These calculated values have been blurred a little, so none is exact.

With exchange and correlation described by approximate HSE06, the Eb (neutral pair from neutral constituents, positive = bound) for F on N's site next to O on N's site in wurtzite GaN (P63mc) is about 0.16 eV.
For a complex of a chlorine-on-sulfur substitution and a fluorine-on-sulfur substitution in 2H-molybdenum disulphide (P63/mmc, hexagonal), the Eb (neutral pair from neutral constituents, positive = bound) at the approximate HSE06 level of theory is about 0.66 eV.
With exchange and correlation described by approximate HSE06, the Eb (neutral pair from neutral constituents, positive = bound) for a complex of a calcium-on-aluminum substitution and a lithium-on-aluminum substitution in w-aluminum nitride is 1.3 eV.
Within the approximate HSE06 approximation, the Eb (neutral pair from neutral constituents, positive = bound) for a complex of a chlorine-on-sulfur substitution and an oxygen-on-sulfur substitution in 2H-tungsten disulfide takes the value 0.16 eV.
The approximate HSE06 value of the Eb (neutral pair from neutral constituents, positive = bound) for a complex of an aluminum-on-silicon substitution and a hafnium-on-silicon substitution in beta-silicon nitride is 0.15 eV.
Turning to a complex of a sulfur-on-oxygen substitution and a sulfur-on-oxygen substitution in α-quartz silica, the approximate HSE06 Eb (neutral pair from neutral constituents, positive = bound) amounts to about 0.1 eV.
Entry for C on Si's site next to interstitial H in 4H-SiC (P63mc): approximate HSE06 Eb (neutral pair from neutral constituents, positive = bound) = 2.3 eV.
Q: What is the approximate HSE06 Eb (neutral pair from neutral constituents, positive = bound) for a complex of an aluminum-on-zirconium substitution and a fluorine-on-oxygen substitution in monoclinic ordered Hf0.5Zr0.5O2 (Pc, monoclinic, an ordered alloy)? A: 4.88 eV.
For a complex of a nitrogen-on-oxygen substitution and the hydrogen interstitial in theta-aluminum oxide (C2/m, monoclinic), we find the approximate HSE06 Eb (neutral pair from neutral constituents, positive = bound) to be about 4.78 eV.
Entry for a complex of a nitrogen-on-oxygen substitution and the sodium interstitial in low quartz (silica): approximate HSE06 Eb (neutral pair from neutral constituents, positive = bound) = 5.29 eV.
In the case of Sb on Sn's site next to a vacancy of O in rutile SnO2 (P42/mnm), the Eb (neutral pair from neutral constituents, positive = bound) from approximate HSE06 is about 0.56 eV.
